Estimated by a model fitted to DFT

surrogate hybrid DFT (HSE06) predicts that Pd on Si's site next to interstitial Na in diamond cubic Si (Fd-3m) has a binding energy E_b (> 0 is attractive) for Pd_Si[-] + Na_i[+] + e⁻ -> (Pd_Si–Na_i)[-] of 0.78 eV.

surrogate hybrid DFT (HSE06) gives a nearest-neighbor C_i–Sr_Zr pair in monoclinic ZrO2 a binding energy E_b (> 0 is attractive) for Sr_Zr[2-] + C_i[+] -> (Sr_Zr–C_i)[-] of 0.89 eV.

ML-estimated hybrid DFT (HSE06) predicts that Fe on In's site next to K on In's site in CuAu-I ordered InGaAs2 (P-4m2) (an ordered alloy) has a binding energy E_b (> 0 is attractive) for Fe_In[0] + K_In[0] -> (Fe_In–K_In)[0] of 0.37 eV.

estimated hybrid DFT (HSE06) gives Pt on C's site next to S on C's site in C (Fd-3m) a binding energy E_b (> 0 is attractive) for neutral pair from neutral constituents of 4.78 eV.